Surrogate-model predictions

Formula	Functional	Remark	Work of separation W<sub>sep</sub> [J/m^2]
fcc Au(110) with a cubic ScPd<sub>3</sub>(100) overlayer	ML-estimated r2SCAN+rVV10	-	3.48
Fm-3m Cu(111) on Im-3m Ta(111)	ML-estimated r2SCAN+rVV10	-	3.56
tetragonal SnO<sub>2</sub>(100) with a tetragonal Ta<sub>2</sub>Se(001) overlayer	ML-estimated r2SCAN+rVV10	this method failed a lab check: work of separation	0.51
rhombohedral Bi<sub>2</sub>Te<sub>3</sub>(0001) with a hexagonal Ru<sub>7</sub>B<sub>3</sub>(0001) overlayer	ML-estimated r2SCAN+rVV10	this method failed a lab check: work of separation	2.58
cubic CsBr(110) with a tetragonal ZrO<sub>2</sub>(001) overlayer	ML-estimated r2SCAN+rVV10	-	0.41
rhombohedral InSe(0001) with a monoclinic Ir<sub>4</sub>Si<sub>5</sub>(001) overlayer	ML-estimated r2SCAN+rVV10	this method failed a lab check: work of separation	0.59
hexagonal Cr<sub>2</sub>AlC(0001) with a cubic LaPd<sub>3</sub>(111) overlayer	ML-estimated r2SCAN+rVV10	-	3.22
cubic BP(110) with a L12 CuAu<sub>3</sub>(110) overlayer	ML-estimated r2SCAN+rVV10	this method failed a lab check: work of separation	1.93
cubic SiC<sub>2</sub>N<sub>4</sub>(110) with a C15 ZrW<sub>2</sub>(110) overlayer	ML-estimated r2SCAN+rVV10	this method failed a lab check: work of separation	1.92
trigonal Sm<sub>2</sub>O<sub>2</sub>S(0001) with a hexagonal ZnS(0001)A [4H polytype] overlayer	ML-estimated r2SCAN+rVV10	-	0.74
Pm-3m LaPb3(100) on I41/a BaMoO4(001)	ML-estimated r2SCAN+rVV10	this method failed a lab check: work of separation	0.74
orthorhombic Rh<sub>2</sub>S<sub>3</sub>(010) with a hexagonal Zr(10-11) overlayer	ML-estimated r2SCAN+rVV10	this method failed a lab check: work of separation	4.46
CoAl(110)/Ca-ended CaTiO<sub>3</sub>(010) interface	ML-estimated r2SCAN+rVV10	this method failed a lab check: a work of adhesion's change between two substrates	0.94
trigonal Ag<sub>2</sub>BaS<sub>2</sub>(0001) with a 4H-CdBr<sub>2</sub>(0001) [4H polytype] overlayer	ML-estimated r2SCAN+rVV10	-	0.35
hexagonal Ta<sub>3</sub>AlC<sub>2</sub>(0001) with a hexagonal Dy(0001) overlayer	ML-estimated r2SCAN+rVV10	-	3.59
Mg(0001)/BeO(10−10) interface	ML-estimated r2SCAN+rVV10	this method failed a lab check: a work of adhesion's change between two substrates	0.39